Neural-network predictions for real and hypothetical materials:

We ran ML-r2SCAN on a learned potential's paths on H vacancy diffusion in C7H3NO4Pb (P2_1/c) (ion charge: 3, path: the easiest) and found that its diffusion energy barrier is 0.8 eV.

We ran ML-r²SCAN on CuPt3Ca2 (P6_3/mmc) and found that its formation energy is -0.9 eV per atom.

When Al6TeO12 (P1) is calculated with ML-r²SCAN, the average lattice thermal conductivity κ_L at room temperature without isotope scattering (Boltzmann transport equation, r2SCAN) is 17 W/(m K).

When a-Al0.5Si0.43Ti0.07O1.75 is calculated with ML-HSE (remark: a learned potential made the glass), the estimated bandgap with tail states is 4.6 eV.